Crystal, Method, Result
NaMgAs(001) with a hexagonal MoTe2(0001) overlayer, ML-r2SCAN+rVV10 with HSE06 band edges, valence-band edge of MoTe2 above that of NaMgAs -0.83 eV
GeSb2Te4(0001) with a NaRhO2(0001) overlayer, ML-r2SCAN+rVV10 with HSE06 band edges, valence-band edge of NaRhO2 above that of GeSb2Te4 -0.68 eV